| Crystal | Space group | Functional | Result |
|---|---|---|---|
| Lu8MgCdO14 | Cmcm | ML-r²SCAN shifted to the HSE06 gap | predicted onset above band gap 0.31 eV |
| ScTi₅Cu₆ | Cmmm | ML-r²SCAN | density 6.3 g/cm³ |